ML-r2SCAN+SOC gives KSc2F7 (space group Cmmm) a r2SCAN gap with the coupling of 6.60 eV.
ML-r2SCAN+SOC gives Rb3La4MnSe15 (space group P-1) a r2SCAN gap with the coupling of 0.47 eV.
ML-r2SCAN+SOC predicts that Na5CoO2Te (space group P4/mmm) has a r2SCAN gap with the coupling of 1.10 eV.
ML-r2SCAN+SOC predicts that La6Na(CN2)2N3 (space group P3m1) has a r2SCAN gap with the coupling of 0.56 eV.